Estimated by a model fitted to DFT

Crystal; Space group; Case; Functional; Remark; Result
AlN; P63mc; Sb(i) in the +5 charge state, wurtzite; surrogate r2SCAN; -; diffusion barrier 3.24 eV
c-In2O3; -; Al on In's site next to La on In's site; ML-predicted HSE06; -; equilibrium binding energy at the conduction band's bottom 0.16 eV
α-Al2O3; -; N_O substitution beside a Fe_Al substitution; estimated HSE06; shallow levels aren't counted; ε(-2/-3) − E_V 8.08 eV
Si2N2O; Cmc21; P on Si's site next to interstitial Fe; surrogate HSE06; -; association energy for P_Si(-2) + Fe_i(0) → P_Si–Fe_i(-2) 2.06 eV
HfZrO4; Pc; substitutional Be on the Zr sublattice next to Ti at a Hf site, an ordered alloy; surrogate HSE06; shallow levels aren't counted; ε(0/-1) referenced to the valence band edge 1.34 eV
β-Si3N4; -; one Ca atom in place of a host Si atom immediately neighbouring a single Ti atom replacing Si; ML-estimated HSE06; shallow levels aren't counted; transition level above valence band (-2/-3) 4.91 eV
silicon; -; vanadium at a substitutional site complexed with Sn at a substitutional site; estimated HSE06; shallow levels aren't counted; E(+/0) - E_VBM 0.68 eV
zinc-blende GaSb; -; complex of Sc replacing a Ga atom and an extra, interstitial Na atom; surrogate HSE06; -; Fermi-level-dependent binding energy at the conduction band's bottom 0.1 eV
monoclinic HfO2; P21/c; vacancy of Hf next to interstitial Co; estimated HSE06; shallow levels aren't counted; transition level above valence band (-2/-3) 4.09 eV
BeO; P63mc; Lu migration by the vacancy mechanism, wurtzite, on Be's site, paired with a vacancy of Be, charge -1; ML-predicted HSE06; -; energy barrier for diffusion (excluding formation) 2.43 eV
tungstenite (WS2); P63/mmc; As on S's site next to interstitial Cr; ML-estimated HSE06; -; complex binding energy, As_S(-1) + Cr_i(+2) → As_S–Cr_i(+1) 1.24 eV
crystalline InGaZnO4, with Ga and Zn ordered in rows; -; iron at a gallium site paired with substitutional germanium on the gallium sublattice; ML-predicted HSE06; shallow levels aren't counted; position of the +1/0 level above the VBM 2.34 eV
wurtzite ZnO; P63mc; Ga on Zn's site next to interstitial N; surrogate HSE06; -; binding energy (positive if they attract) (between neutral defects) 1.6 eV
bulk hexagonal BN; -; barium at a boron site paired with a copper interstitial; ML-predicted HSE06; shallow levels aren't counted; transition level below conduction band (-1/-2) 0.18 eV
4H-SiC; -; interstitial Mn next to substitutional Cl on the C site; surrogate HSE06; shallow levels aren't counted; location of ε(+3/+2) above the valence band edge 0.84 eV
β-Ga2O3; C2/m; potassium atom at an interstitial site beside zinc in place of one gallium atom; ML-predicted HSE06; -; complex binding energy with E_F at the conduction band's bottom 0.73 eV
bulk 2H-WSe2; -; H atom at an interstitial site carrying total charge -1; ML-r2SCAN; -; migration energy 0.9 eV
monoclinic ZrO2; -; nearest-neighbor pair of W at a Zr site and N replacing an O atom; ML-estimated HSE06; -; energy gain upon N_O(+5) + W_Zr(+2) → N_O–W_Zr(+7) -1.51 eV
cubic Y2O3; Ia-3; C on O's site next to Se on O's site; ML-estimated HSE06; -; binding energy for C_O(+1) + Se_O(0) → C_O–Se_O(+1) 1.32 eV
YOF; R-3m; vacancy-assisted Ti on Y sites (with V_Y) with charge -2, rhombohedral; ML-estimated r2SCAN; -; diffusion barrier 3.12 eV
wurtzite GaN; -; single As atom replacing N as a nearest neighbour of the Cr_i defect; ML-HSE06; shallow levels aren't counted; ε(+3/+2) − E_V 0.67 eV
zinc-blende BAs; -; Ba at a B site next to C substituting for As; ML-HSE06; -; binding energy for Ba_B(+1) + C_As(-1) + h⁺ → Ba_B–C_As(+1) 1.82 eV
ZnTe; F-43m; In_Zn-C_i complex; ML-predicted HSE06; shallow levels aren't counted; E(+1/0) − E_VBM 1.02 eV
SiGe, ordered as zinc blende (the real alloy is random); -; nearest-neighbor pair of interstitial lithium and bismuth at a silicon site; ML-predicted HSE06; -; neutral binding energy 0.69 eV
Ge; Fd-3m; Ge-site Ti with an adjacent Ge vacancy with charge +1, diamond-cubic; ML-estimated r2SCAN; -; migration barrier 1.32 eV
tetragonal SrTiO3; -; Al at a Sr site next to substitutional Ge on the Sr sublattice; surrogate HSE06; shallow levels aren't counted; +1/-1 level relative to the VBM 3.31 eV
molybdenite (MoS2); P63/mmc; sodium atom at an interstitial site beside indium replacing a molybdenum atom; ML-estimated HSE06; -; pair binding energy at total charge 0 0.48 eV
rhombohedral LaAlO3; -; complex of N substituting for O and Zr at an Al site; surrogate HSE06; shallow levels aren't counted; +1/0 charge-state transition energy above the VBM 1.68 eV
zinc-blende CdTe; -; nearest-neighbor pair of a Na_Cd substitution and B on the Cd site; ML-HSE06; -; binding energy (attraction positive) for B_Cd(+1) + Na_Cd(-1) → B_Cd–Na_Cd(0) 0.46 eV
MgO; Fm-3m; beryllium atom occupying a magnesium site paired with a magnesium vacancy; estimated HSE06; shallow levels aren't counted; -1/-2 ionization level above the VBM 1.43 eV
rutile GeO2; P42/mnm; 1NN complex of a single As atom replacing Ge with Sc on the Ge sublattice; surrogate HSE06; -; defect-pair binding energy for As_Ge(+1) + Sc_Ge(-1) → As_Ge–Sc_Ge(0) 0.6 eV
cubic Sc2O3; Ia-3; Ga_O-Ti_Sc pair; ML-estimated HSE06; shallow levels aren't counted; transition level below conduction band (+2/+1) 2.9 eV